Estimates for ideal, clean interfaces

| Crystal | Functional | Work of separation [J/m²] |
|---|---|---|
| Pnma TiSi(001) on P63/mmc Zr(0001) | ML-estimated r²SCAN+rVV10 | 3.41 |